Properties predicted by machine learning for materials that may not exist:

tetragonal Sn(100)/hexagonal Mo₂GaC(0001) interface | ML-r2SCAN+rVV10 (remark: this method failed a lab check) | work of separation 3.32 J/m^2
BiGa₂Y₆ (Immm), (101) surface plane | ML-DFT (r2SCAN) | γ_surf 1.05 J/m^2
trigonal HfSe₂(0001)/cubic Bi₂Ru₂O₇(100) interface | ML-r2SCAN+rVV10 (remark: this method failed a lab check) | work of separation 0.45 J/m^2
Cu2ThO4 (P42/nnm) | ML-PBEsol+U | static k value 16.6
CdGdRbGeTe₄ (R3̄m) | ML-r2SCAN+rVV10 | bulk modulus 33.2 GPa
amorphous B33N33Si19O15 at 2.915 g/cm³ | ML-r2SCAN+rVV10 (remark: a learned potential made the glass) | Young's modulus 266 GPa
Cd contact on GaN(0001̄) | ML-r2SCAN with HSE06 band edges (remark: this method failed a lab check) | Schottky barrier to the conduction band 2.14 eV
TlBa2IO6 (R3) | ML-DFT (r2SCAN) | enthalpy of formation -1.69 eV atom⁻¹